{"compound": "cubic HfGa₃", "space_group": "No. 221", "system": "single Ga ↔ Hf site swap, charge: 0", "method": "ML-r²SCAN", "energy to exchange two nearby atoms [eV]": 1.7}
{"compound": "monoclinic Li₂CrVS₄", "space_group": "No. 12", "system": "single Cr ↔ Li site swap, charge: 0", "method": "ML-r²SCAN", "energy to exchange two nearby atoms [eV]": 0.9}
{"compound": "orthorhombic TaNi₅Pt₆", "space_group": "No. 65", "system": "single Ni ↔ Ta site swap, charge: 0", "method": "ML-r²SCAN", "energy to exchange two nearby atoms [eV]": 0.4}
{"compound": "rhombohedral Mg₃CrN₄", "space_group": "No. 146", "system": "single Mg ↔ Cr site swap, charge: 0", "method": "ML-r²SCAN", "energy to exchange two nearby atoms [eV]": 2.8}
{"compound": "fresnoite-type Ba₂VSi₂O₈", "system": "single Si ↔ V site swap, charge: 0", "method": "ML-r²SCAN+U", "energy to exchange two nearby atoms [eV]": 2.1}
{"compound": "tetragonal Ta₃Se", "space_group": "No. 129", "system": "single Ta ↔ Se site swap, charge: 0", "method": "ML-r²SCAN+rVV10", "energy to exchange two nearby atoms [eV]": 2.7}
{"compound": "monoclinic LaBiO₄", "space_group": "No. 13", "system": "single Bi ↔ La site swap, charge: 0", "method": "ML-r²SCAN", "energy to exchange two nearby atoms [eV]": 1.9}
{"compound": "TiSnPb6O16", "space_group": "P1", "system": "Pb and Ti on each other's sites, charge: 0", "method": "ML-r²SCAN", "energy to exchange two nearby atoms [eV]": 0.1}
{"compound": "tetragonal ordered K₀.₂₅Na₀.₇₅N₃", "space_group": "No. 89", "system": "single Na ↔ K site swap, charge: 0", "method": "ML-r²SCAN", "energy to exchange two nearby atoms [eV]": 0.0}
{"compound": "monoclinic SmVSb₃", "space_group": "No. 12", "system": "single V ↔ Sm site swap, charge: 0", "method": "ML-r²SCAN", "energy to exchange two nearby atoms [eV]": 2.4}
{"compound": "hexagonal IrRh₃", "space_group": "No. 194", "system": "single Rh ↔ Ir site swap, charge: 0", "method": "ML-r²SCAN", "energy to exchange two nearby atoms [eV]": 0.0}
{"compound": "orthorhombic Ca₂HfSc₄Cu₁₅", "space_group": "No. 20", "system": "single Cu ↔ Hf site swap, charge: 0", "method": "ML-r²SCAN", "energy to exchange two nearby atoms [eV]": 0.9}